Neither calculated nor measured, every value below is a machine-learned model's estimate of what the named method would find. Some random noise has been added.

The table lists the estimated r²SCAN energy of segregation (dopant at the optimal interface site minus dopant in the semiconductor) for an interstitial aluminum atom sitting between the Cr3Si film and the Si(001) surface (remark: an idealized interface) as about -2.35 eV.
If you need the interface segregation energy (referenced to the dopant inside the semiconductor, negative if the best interface site attracts it) for Mo3Si on Si(110) with interstitial iron at the interface (remark: an idealized interface), estimated r²SCAN gives about -3.2 eV.
The interface segregation energy for the aluminum-on-Si substitution at the plane of contact between Mg and Si(110) (remark: an idealized interface), according to estimated r²SCAN, is -1.2 eV.
Based on estimated r²SCAN, the solute segregation energy (energy with the dopant at its preferred interface site less that with it in the semiconductor) for a substitutional germanium atom at the interface of PtGe (MnP type) on Si(111) (remark: an idealized interface) is estimated at -0.13 eV.
Checked the estimated r²SCAN bulk-to-interface transfer energy (dopant energy at the best interface site minus that in the semiconductor) for the Fe_i defect at the junction of LaGe (relaxed from COD 7222537) and Ge(001) (remark: an idealized interface) and got -2.4 eV.
The table lists the estimated r²SCAN segregation energy (final minus initial energy as the dopant leaves the semiconductor interior for the best interface site) for the scandium interstitial located at the Si3Ge(001)/a-HfO2 boundary (remark: an idealized interface; a learned potential made the glass) as -4.0 eV.
This section concerns silver at an interstitial site sitting between the CoSi2 (fluorite type) film and the SiGe(110) surface (remark: an idealized interface), whose interfacial dopant segregation energy in estimated r²SCAN is -1.5 eV.
Evaluating the interfacial segregation energy for the Ta_i defect at the boundary between Si(111) and a film of Yb (remark: an idealized interface) with estimated r²SCAN gives about -1.9 eV.
For a single bismuth atom replacing Ge at the interface that Ge(110) forms with Rh (remark: an idealized interface), the estimated r²SCAN interface segregation energy is -1.3 eV.
For a substitutional arsenic atom at the boundary between Si(001) and a film of a-Zr0.9Al0.1O1.95 (remark: an idealized interface; a learned potential made the glass), estimated r²SCAN gives the interfacial segregation energy as -0.7 eV.
The estimated r²SCAN result for the bulk-to-interface segregation energy of a single chromium interstitial at the junction of TiAl3 and Ge(111) (remark: an idealized interface) is about -2.9 eV.
Q: What is the estimated r²SCAN segregation energy per atom (most stable interface position minus a position inside the semiconductor) for an extra manganese atom between lattice sites at the junction of Pb (fcc) and Si(110) (remark: an idealized interface)? A: about -1.24 eV.
At the estimated r²SCAN level, the dopant segregation energy (best interface site relative to the semiconductor interior, negative if the interface is preferred) for Pt2Si on Si(111) with tellurium on a host lattice site at the interface (remark: an idealized interface) is -1.9 eV.
